Estimates, from a fitted model

Columns: ML-estimated volume modulus [GPa]; ML-estimated formation enthalpy [eV/at.]; ML-estimated Debye temperature [kelvin]
Fe2.44Cu0.56O4 is 180 -1.57 504
BaBiGe2P3 is 42 -0.45 239
Pmma ErGaCo2 is 110 -0.45 303
BiO3Pb is 74 -1.14 227
N2Zn50 is 73 -0.03 316
Ba0.194Ca0.776Ti0.52Si1.5O5 is 120 -3.29 585
InO9Ta3 is 180 -2.85 427
AlInPr is 63 -0.58 273
F6PtSr is 26 -2.54 203
Al3Bi2Mn is 56 -0.08 217
CsO2Tl is 74 -1.13 207
Al3C is 120 -0.13 665
CoNaSe2 is 53 -0.71 271
As2Li8O17P4 is 53 -2.45 497
Ge2MnTi is 130 -0.44 419
Im-3 EuCo4Ge3P9 is 130 -0.54 468